1. Pt<sub>3</sub>Sn (P4/mbm, no. 127): ML-DFT (r2SCAN) product of resistivity and electron mean free path along the most favourable axis 47.5 ×10⁻¹⁶ Ω m²
2. BaZn<sub>18</sub>Ni<sub>11</sub>Ir (P6<sub>3</sub>/mmc, no. 194): ML-DFT (r2SCAN) product of resistivity and electron mean free path along the most favourable axis 13.8 ×10⁻¹⁶ Ω m²
3. Y2Mg3PtGe4 (P-4m2): ML-DFT (r2SCAN) product of resistivity and electron mean free path along the most favourable axis 17.8 ×10⁻¹⁶ Ω m²
4. La<sub>2</sub>RhIn<sub>3</sub> (Pmm2, no. 25): ML-DFT (r2SCAN) product of resistivity and electron mean free path along the most favourable axis 13.0 ×10⁻¹⁶ Ω m²
5. Sr9Mg3Mn3Al3Au22 (Pmm2): ML-r2SCAN+rVV10 product of resistivity and electron mean free path along the most favourable axis 18.1 ×10⁻¹⁶ Ω m²
6. Ca<sub>3</sub>Ir<sub>3</sub>Ga<sub>8</sub> (P-6m2, no. 187): ML-DFT (r2SCAN) product of resistivity and electron mean free path along the most favourable axis 13.7 ×10⁻¹⁶ Ω m²
7. ordered Ba<sub>0.5</sub>Ca<sub>0.5</sub>ScSe<sub>2</sub> (P2/m, no. 10): ML-r2SCAN+rVV10 product of resistivity and electron mean free path along the most favourable axis 17.9 ×10⁻¹⁶ Ω m²
8. Mg<sub>2</sub>MnAl<sub>3</sub> (P6<sub>3</sub>/mmc, no. 194): ML-DFT (r2SCAN) product of resistivity and electron mean free path along the most favourable axis 18.8 ×10⁻¹⁶ Ω m²
9. NbGe<sub>4</sub>Zn<sub>3</sub> (R-3m, no. 166): ML-DFT (r2SCAN) product of resistivity and electron mean free path along the most favourable axis 15.3 ×10⁻¹⁶ Ω m²
10. ordered Ti<sub>0.2</sub>Zr<sub>0.8</sub>Zn (P4/mmm, no. 123): ML-DFT (r2SCAN) product of resistivity and electron mean free path along the most favourable axis 49.9 ×10⁻¹⁶ Ω m²
11. YIrGe<sub>5</sub> (P4/mmm, no. 123): ML-DFT (r2SCAN) product of resistivity and electron mean free path along the most favourable axis 15.9 ×10⁻¹⁶ Ω m²
12. TiAu<sub>5</sub>Zn<sub>4</sub> (P4/mmm, no. 123): ML-DFT (r2SCAN) product of resistivity and electron mean free path along the most favourable axis 9.5 ×10⁻¹⁶ Ω m²
13. Zr<sub>4</sub>SnN<sub>2</sub> (Cmcm, no. 63): ML-DFT (r2SCAN) product of resistivity and electron mean free path along the most favourable axis 13.8 ×10⁻¹⁶ Ω m²
14. SrZn5Ga2 (Immm): ML-DFT (r2SCAN) product of resistivity and electron mean free path along the most favourable axis 13.1 ×10⁻¹⁶ Ω m²
15. La<sub>6</sub>Y<sub>3</sub>Si<sub>13</sub>TeSe (P3m1, no. 156): ML-r2SCAN+rVV10 product of resistivity and electron mean free path along the most favourable axis 26.3 ×10⁻¹⁶ Ω m²
16. Ta<sub>5</sub>Sn<sub>4</sub>Ir (P-3m1, no. 164): ML-DFT (r2SCAN) product of resistivity and electron mean free path along the most favourable axis 13.9 ×10⁻¹⁶ Ω m²
17. Pd<sub>5</sub>Se<sub>8</sub> (P-1, no. 2): ML-DFT (r2SCAN) product of resistivity and electron mean free path along the most favourable axis 27.8 ×10⁻¹⁶ Ω m²
18. Sc<sub>2</sub>LiInN (I4/mmm, no. 139): ML-DFT (r2SCAN) product of resistivity and electron mean free path along the most favourable axis 15.7 ×10⁻¹⁶ Ω m²
19. Ta<sub>3</sub>Cu<sub>16</sub>Ag<sub>6</sub>Br<sub>3</sub> (P-6c2, no. 188): ML-DFT (r2SCAN) product of resistivity and electron mean free path along the most favourable axis 15.3 ×10⁻¹⁶ Ω m²
20. Y<sub>2</sub>NiPt<sub>4</sub>As<sub>3</sub> (P-4m2, no. 115): ML-DFT (r2SCAN) product of resistivity and electron mean free path along the most favourable axis 15.8 ×10⁻¹⁶ Ω m²
21. Sr2CuRhSe2 (P-6m2): ML-DFT (r2SCAN) product of resistivity and electron mean free path along the most favourable axis 52.4 ×10⁻¹⁶ Ω m²
22. LaRh<sub>2</sub>Si<sub>2</sub> (I4/mmm, no. 139): ML-DFT (r2SCAN) product of resistivity and electron mean free path along the most favourable axis 10.7 ×10⁻¹⁶ Ω m²
23. AlMo<sub>2</sub>W<sub>3</sub> (C2/m, no. 12): ML-DFT (r2SCAN) product of resistivity and electron mean free path along the most favourable axis 12.8 ×10⁻¹⁶ Ω m²
24. Y5Pd4Ga (P4/mmm): ML-DFT (r2SCAN) product of resistivity and electron mean free path along the most favourable axis 11.6 ×10⁻¹⁶ Ω m²
25. LaMn<sub>6</sub>NbSi<sub>2</sub>Ni (Pmmn, no. 59): ML-DFT (r2SCAN) product of resistivity and electron mean free path along the most favourable axis 20.2 ×10⁻¹⁶ Ω m²
26. Zr<sub>2</sub>Fe<sub>5</sub>Ni<sub>2</sub>Rh (P4/mbm, no. 127): ML-DFT (r2SCAN) product of resistivity and electron mean free path along the most favourable axis 14.6 ×10⁻¹⁶ Ω m²
27. CrPd<sub>5</sub>Te (P4/mmm, no. 123): ML-DFT (r2SCAN) product of resistivity and electron mean free path along the most favourable axis 15.2 ×10⁻¹⁶ Ω m²
28. Ca<sub>2</sub>Pt<sub>2</sub>Sn (P4/mbm, no. 127): ML-DFT (r2SCAN) product of resistivity and electron mean free path along the most favourable axis 13.3 ×10⁻¹⁶ Ω m²
29. W2CrRh9 (P4/mmm): ML-DFT (r2SCAN) product of resistivity and electron mean free path along the most favourable axis 8.8 ×10⁻¹⁶ Ω m²
30. YAu<sub>2</sub>Fe<sub>9</sub> (R-3m, no. 166): ML-DFT (r2SCAN) product of resistivity and electron mean free path along the most favourable axis 15.8 ×10⁻¹⁶ Ω m²
31. LaRuSi (P2<sub>1</sub>, no. 4): ML-r2SCAN+rVV10 product of resistivity and electron mean free path along the most favourable axis 23.9 ×10⁻¹⁶ Ω m²
32. Ta<sub>6</sub>CoRu (P2/c, no. 13): ML-DFT (r2SCAN) product of resistivity and electron mean free path along the most favourable axis 13.0 ×10⁻¹⁶ Ω m²